Machine-learning estimates for real and hypothetical materials (not calculations).

With ML-r2SCAN with HSE06 band edges, we obtain for a native Mn interstitial in tetragonal Mn2TeSe [I-42d, tetragonal] (in the growth limit that most favours this defect) (remark: further charges may be stable) a ΔE_f(q = +1) with the Fermi energy at the VBM of 0.28 eV.